Crystal  Space group  Case  Method  Remark  Result
Pna21 ZnSiN2(010) on Pbcn CaB2O4(001)  -  -  ML-r2SCAN+rVV10  this method failed a lab check  interface separation energy 1.1 J/m2
monolayer α-In2Se3 (tetrahedral In down)/Td-WTe2  -  -  ML-r2SCAN+rVV10  -  unrelaxed work of separation W_sep 0.2 J/m2
YSc(BO3)2  R-3  N on O's site  ML-r2SCAN with HSE06 band edges  further charges may be stable  charge-state transition level (1+/0) referenced to the VBM 1.6 eV
two-layer Sb2Te2S slab  -  -  ML-r2SCAN+rVV10  this method failed a lab check  separation work 0.31 J/m2
Mn2Rh3Sb  P-3m1  (0001) surface  ML-DFT-r2SCAN  -  specific surface energy 1.6 J/m2
Pb2Ba4HfO8  I4/mmm  (001) surface  ML-DFT-r2SCAN  -  specific surface energy 0.3 J/m2
amorphous Te77Pb23 oxide  -  -  ML-DFT-r2SCAN  a learned potential made the glass  low-frequency dielectric constant 23
Cd0.5Hg0.5S/Al0.9375Ga0.0625As0.6875Sb0.3125 interface, coherently strained to (001)-oriented GaAs0.75Sb0.25  -  -  ML-HSE06 with spin–orbit coupling  this method failed a lab check  valence-band edge of Hg0.5Cd0.5S above that of Al0.9375Ga0.0625As0.6875Sb0.3125 -0.9 eV
Ti5Sc3  I4/mcm  -  ML-DFT-r2SCAN  -  plasma frequency ωp 2.1 eV
Mo3Ag on amorphous ZrO2  -  -  ML-DFT-r2SCAN  a learned potential made the glass; this method failed a lab check  effective work function of the metal on the dielectric 4.0 eV
Ho4TiO8  C2/m  Ni on Ho's site  ML-r2SCAN with HSE06 band edges  further charges may be stable; 4f levels left out  charge-state transition level (1+/0) referenced to the VBM 1.1 eV
a-Ge26As26Te48  -  -  ML-r2SCAN+D3  a learned potential made the glass  estimated E_gap (excl. tail states) 1.0 eV